Within ML-HSE06+SOC, Ge/In0.0625Al0.9375P on Si0.75Ge0.25(001) (remark: this method failed a lab check) is found to have a VBO (Ge − In0.0625Al0.9375P) of 1.72 eV. Within ML-r²SCAN+rVV10 with HSE06 band edges, Fm-3m Al(111) on Fmmm Rb2P3(111) (remark: this method failed a lab check) is found to have an n-type barrier height of 1.00 eV. Within ML-HSE06, As0.5Se0.5 glass (remark: a learned potential made the glass) is found to have a predicted band gap (tail states excluded) of 2.07 eV. Within ML-r²SCAN+rVV10, Cu2ZnGeTe4 (001) [I-4] on top of NaTmS2 (10-14) [R-3m] (remark: this method failed a lab check) is found to have a W_sep of 0.65 J/m². Within ML-HSE06, BaInP2N5 [P212121] is found to have a predicted VBM–CBM gap of 3.78 eV. Ta2O5-SiO2-La2O3-TeO2 glass (29.3 mol% Ta2O5, 13.6 mol% La2O3 and 12.9 mol% TeO2, balance SiO2) was studied in ML-r2SCAN (remark: a learned potential made the glass), where its static relative permittivity equals 13.6. SiO2-La2O3-ZrO2-Al2O3 glass (26.9 mol% ZrO2, 19.2 mol% La2O3 and 9 mol% Al2O3, balance SiO2) was studied in ML-r²SCAN with HSE06's shift (remark: a learned potential made the glass; this method failed a lab check), where its predicted optical band gap Eg from the Tauc plot equals 5.79 eV. Within ML-r2SCAN, the (112) surface of Ir3PdB2 [P-4m2] is found to have a work function of 5.25 eV. rhombohedral NaAu31S16(0001) [No. 166] was studied in ML-r2SCAN, where its γ_surf equals 0.43 J/m². Se59Ge41 glass was studied in an ML model of a learned potential, where its density equals 4.43 g cm⁻³. A neutral O vacancy in C15H9NO6 [P-1] (O-rich) was studied in ML-r2SCAN, where its defect formation enthalpy ΔHf equals 1.74 eV. rhombohedral MgPtSn2(11-20) [No. 166] was studied in ML-r2SCAN, where its γ_surf equals 0.65 J/m². Within ML-r²SCAN+rVV10, Al2O3/GeO2-doped SiO2 glass (9.9 mol% Al2O3 and 5.5 mol% GeO2) (remark: a learned potential made the glass) is found to have a density of 2.36 g cm⁻³. Within ML-r²SCAN+rVV10, trigonal Ba9Bi2Te6(0001) [No. 164] is found to have an ionisation energy of 2.67 eV. Ho_{Sb} in monoclinic diantimony tritelluride (Sb2Te3) [No. 12] (growth conditions giving the lowest defect formation energy) was studied in ML-r²SCAN+rVV10 with HSE06 band edges (remark: further charges may be stable), where its defect formation enthalpy with the Fermi energy at midgap equals 0.25 eV. Within ML-r²SCAN+U and HSE06, Li9Y7V8P2O36 [Pmc21] is found to have a high-frequency dielectric constant of 3.58. Se58As21Te21 glass was studied in ML-r2SCAN (remark: a learned potential made the glass), where its static relative permittivity equals 15.3. Within ML-r²SCAN+rVV10, bilayer RuVSe4 (remark: this method failed a lab check) is found to have a work of separation W_sep of 0.379 J/m². tetragonal Li5InS4 [No. 111] was studied in ML-r²SCAN+rVV10, where its hole mass equals 1.17 m₀. Within ML-r²SCAN+rVV10, amorphous As11Se42Te37S10 (remark: a learned potential made the glass) is found to have a formation energy of 0.08 eV per atom. Within ML-r²SCAN+rVV10, monoclinic Cs3Ba2NpS6 [No. 12] is found to have a hole mass of 9.6 m₀. the Ti-terminated Ti2SC (0001) (211 MAX type)–W (110) interface was studied in ML-r²SCAN+rVV10 (remark: this method failed a lab check), where its W_sep equals 5.08 J/m². crystalline HfWN2 on amorphous Al2O3 with 7 O/nm² between them was studied in ML-r2SCAN (remark: a learned potential made the glass; this method failed a lab check), where its effective work function equals 5.10 eV. Within an ML model of a learned potential, amorphous Si73Ti18Al9 oxynitride with 31% N is found to have a density of 2.75 g cm⁻³.